Calculated results with some random noise added

At the approximate r2SCAN level, migration of the La_{In}–V_{In} pair in indium phosphide (InP) (-3 charge state) (remark: The r2SCAN search in 216 sites also met a path whose top is at only about 1.9 eV) shows a migration barrier in all three dimensions of 2.05 eV.

At the approximate r2SCAN level, lithium interstitial migration in tin dioxide (SnO2) (P4_2/mnm, No. 136) (rutile, +1 charge state) shows a migration energy barrier along the [0 0 1] direction of 0.19 eV.